Values estimated by a neural network (not calculations).

Calculations on Sr23HgSi8O40 (Pmm2, no. 25) with ML-r²SCAN yield a density-of-states mass md* for holes of 7.5 m0.

Calculations on magnesium chromium vanadium oxide (Mg30CrVO32) (P4/mmm, no. 123) with ML-r2SCAN+U yield a density-of-states mass md* for holes of 13.6 m0.

Calculations on O2MnN3 (C2/c, no. 15) with ML-r²SCAN yield a density-of-states mass md* for holes of 5.2 m0.

With ML-r²SCAN, we obtain for CaAg2GeTe4 (P1, no. 1) a density-of-states mass md* for holes of 0.74 m0.

With ML-r2SCAN+U, we obtain for LiNiTeO4 (P4mm, no. 99) a density-of-states mass md* for holes of 5.3 m0.

With ML-r2SCAN+rVV10, we obtain for FrCu3TeS (P3m1, no. 156) a density-of-states mass md* for holes of 1.38 m0.

Calculations on Ni3Cr2Si4O14 (Imm2, no. 44) with ML-r2SCAN+U yield a density-of-states mass md* for holes of 8.8 m0.

With ML-r2SCAN+rVV10, we obtain for C5H6Br2N2O2 (Pnma, no. 62) a density-of-states mass md* for holes of 6.7 m0.